ML-r2SCAN predicts that V₅Cr₂Si₄Ir₂Rh₃ [Fdd2, orthorhombic] has a spin polarization P of the electric current of -5 %.